Estimated by a model fitted to DFT

beta-Ga2O3 (C2/m), Sr_Ga-Ta_Ga complex by ML-HSE06 => complex binding energy, Sr_Ga(0) + Ta_Ga(+2) → Sr_Ga–Ta_Ga(+2) 0.41 eV
Al2O3 (C2/m), vacancy-mediated Te diffusion, θ-phase, on O's site, paired with a vacancy of O, charge 0 by ML-estimated r2SCAN => hopping barrier for long-range diffusion 4.35 eV
monoclinic HfO2, extra, interstitial Ni atom beside Mg at a Hf site by surrogate HSE06 (remark: shallow levels aren't counted) => transition level above valence band (+1/0) 1.79 eV
rhombohedral YOF, interstitial Sb atoms in charge state +5 by ML-HSE06 => rate-limiting migration barrier 3.01 eV
wurtzite aluminium nitride, vanadium in an interstitial position adjacent to Al-site K by surrogate HSE06 (remark: shallow levels aren't counted) => (+/2+) charge transition level above the VBM 1.06 eV
diamond cubic Si (Fd-3m), nearest-neighbour configuration of one Be atom in place of a host Si atom and a single In atom replacing Si by surrogate HSE06 (remark: shallow levels aren't counted) => ε(-1/-2) above the valence band maximum 0.58 eV
SiC, In substituting C and migrating via a C vacancy in charge state -2, 3C by ML-r2SCAN => activation energy for migration 5.66 eV
ZnTe (F-43m), Sc replacing a Zn atom next to a H atom at an interstitial site by surrogate HSE06 => binding energy of the neutral pair 2.8 eV
cubic BAs, Mg_B-Si_As pair by estimated HSE06 => binding energy for E_F pinned at the valence band's top 0.08 eV
wurtzite GaN (P63mc), Fe on Ga's site next to Ga on N's site by ML-HSE06 (remark: shallow levels aren't counted) => -1/-2 level relative to the VBM 3.18 eV
monoclinic ZrO2, complex of Ta on the Zr sublattice and Ta on the Zr sublattice at nearest-neighbour separation by estimated HSE06 => charge-conserving binding energy for Ta_Zr(0) + Ta_Zr(0) → Ta_Zr–Ta_Zr(0) 0.16 eV
rhombohedral perovskite LaAlO3, nearest-neighbour pair of In on the La sublattice and a single Fe atom replacing La by estimated HSE06 (remark: shallow levels aren't counted) => thermodynamic +2/+1 level above the valence band 0.3 eV
zinc-blende GaAs, Na_Ga-Si_As pair by surrogate HSE06 => binding energy of the pair in charge state -1 0.43 eV
SnO2, interstitially diffusing Pt carrying total charge +4, rutile by ML-predicted HSE06 => hopping barrier for long-range diffusion 1.66 eV
ZB InP, first-neighbour pair formed by the Cl-on-P substitution and interstitial Co by ML-HSE06 => energy released by the reaction Cl_P(+2) + Co_i(+1) → Cl_P–Co_i(+3) -0.64 eV
bulk 2H-WS2, Sn interstitial [+2] by surrogate r2SCAN => long-range migration barrier 1.46 eV
hexagonal La2O3 (P-3m1), Cu_La-Te_O complex by ML-estimated HSE06 => binding energy associated with Cu_La(0) + Te_O(+2) → Cu_La–Te_O(+2) 2.96 eV
SiGe, ordered as zinc blende (the real alloy is random), interstitially diffusing Se in the +2 charge state by ML-estimated HSE06 => migration barrier 1.52 eV
InGaZnO4 (P2/m), P_In-V_O pair, an ordered alloy by ML-estimated HSE06 => binding energy in the neutral charge state 0.47 eV
cubic Y2O3, Na atom occupying an Y site next to Sn replacing an Y atom by ML-predicted HSE06 (remark: shallow levels aren't counted) => transition level above valence band (0/-1) 0.95 eV
HfZrO4, +2 state of mobile interstitial Ca, ordered ferroelectric by surrogate r2SCAN => migration enthalpy 2.11 eV
cubic BN, Ba atom occupying a B site paired with a Cu atom occupying a B site by ML-HSE06 => pair binding energy (Ba_B(+1) + Cu_B(-1) → Ba_B–Cu_B(0)) 1.68 eV
Y3Al5O12 (Ia-3d), S_int(-2), garnet by ML-HSE06 => long-range migration barrier 1.13 eV
bulk 2H-WSe2, complex of B replacing a W atom and Ta at a W site by surrogate HSE06 => fixed-charge binding energy for B_W(-2) + Ta_W(-1) → B_W–Ta_W(-3) -0.74 eV